{"formula": "TiN(001) on Si3N4(10−10) (β-silicon nitride structure)", "xc": "ML-r2SCAN+rVV10 with HSE06 band edges", "electron Schottky barrier [eV]": 3.2}
{"formula": "Cu3Au(111) deposited on BaF2(111)", "xc": "ML-r2SCAN+rVV10 with HSE06 band edges", "electron Schottky barrier [eV]": 3.7}